Approximate values from a learned model for known or invented materials.

Within ML-r2SCAN+rVV10, amorphous Ta59Fe19Zr15Y7 oxide (remark: a learned potential made the glass) is found to have a mass density ρm of 7.00 g/cm3. Within ML-HSE06 on a learned potential's paths, O vacancy diffusion in Fe1 Ge1 Mg1 O4 [No. 74] (ion charge: -2, path: the easiest) is found to have a migration energy ΔEm of 0.91 eV.